{"formula": "amorphous SiO2-ZrO2-B2O3 (42.6 mol% ZrO2 and 6.4 mol% B2O3, balance SiO2)", "xc": "ML-r2SCAN+rVV10", "remark": "a learned potential made the glass", "formation energy [eV/atom]": -3.16}
{"formula": "amorphous Ge31Se30S21Si18", "xc": "ML-r2SCAN+rVV10", "remark": "a learned potential made the glass", "formation energy [eV/atom]": -0.25}
{"formula": "amorphous Si76Ir24 oxide", "xc": "ML-r2SCAN+rVV10", "remark": "a learned potential made the glass", "formation energy [eV/atom]": -2.65}
{"formula": "amorphous Si0.42Zr0.31Al0.27O0.97N0.6", "xc": "ML-r2SCAN+rVV10", "remark": "a learned potential made the glass", "formation energy [eV/atom]": -2.45}